Compound; Symmetry; System; Method; Remark; Result
hexagonal RuOs6Te2; P-62m, No. 189; -; ML-r2SCAN; -; unscreened plasma frequency 3.43 eV
R-3m KHoS2(10-14) on top of R-3m Ba2NF(10-14); -; -; ML-r2SCAN+rVV10 with HSE06 band edges; 4f levels left out; valence band offset (KHoS2 relative to Ba2NF) -0.82 eV
cubic PdMnNi2; Fm-3m, No. 225; (111)-oriented surface; ML-r2SCAN; -; workfunction 4.31 eV
amorphous Fe91Mg9 oxide; -; -; ML-r2SCAN with HSE06's shift; "a learned potential made the glass; this method failed a lab check"; predicted optical band gap (Tauc) 3.79 eV
orthorhombic ZrCrCuSe4; Imma, No. 74; (101)-oriented surface; ML-r2SCAN+rVV10; -; E_vac − E_VBM 4.80 eV
orthorhombic TaLaO4; Pnna, No. 52; La and Ta on each other's sites, charge: 0; ML-r2SCAN; -; defect formation energy E_form of a closely spaced antisite pair 3.73 eV
amorphous Si0.38B0.32Ba0.16Ge0.14O1.68; -; -; ML-r2SCAN+rVV10; a learned potential made the glass; formation energy E_f -2.71 eV/atom
cubic LaPt6IrSi4; P-43m, No. 215; -; ML-r2SCAN; -; predicted energy gap 0.00 eV
Cr2Si2O7; C2/m; -; ML-HSE06; -; predicted energy gap 4.45 eV
Li2AlFeAs8; P21/c; -; ML-r2SCAN; -; predicted energy gap 0.38 eV
monolayer Sb2Te3 on VTe2; -; -; ML-r2SCAN+rVV10; -; unrelaxed work of separation W_sep 0.27 J/m2
monoclinic C12H19NO6; P2_1, No. 4; (10-1)-oriented surface; ML-r2SCAN; -; surface energy γ 0.11 J/m2